# A fitted model's guesses for real and hypothetical materials

ML-r2SCAN+rVV10 run on Bi2Sb2TeSe5 (P-1), (001) surface finished: surface energy = 0.17 J/m2
ML-r²SCAN run on MgZr₃N₂ (P6₃/mmc), (101̄0) slab finished: adsorption energy of OH calculated with the r²SCAN functional = -2.62 eV